- Ta5Si3/GaP(001) stack: ML-r2SCAN with HSE06 band edges (remark: this method failed a lab check) Schottky barrier height for electrons 1.13 eV